A fitted model's guesses (not first-principles results)

When a neutral missing oxygen atom (VO) in Na₂ZrSi₂O₇ [P1̄] (O-rich) is calculated with ML-r2SCAN meta-GGA, the formation enthalpy is 5.9 eV.
When the (321) surface plane of SrCa [Pm3̄m] is calculated with ML-r²SCAN+rVV10, the electron work function is 2.7 eV.